Within ML-DFT-r2SCAN, a Mg_Al center in AlN [No. 216] (remark: further charges may be stable) is found to have an acceptor ionization energy (0/1−) of 1.1 eV.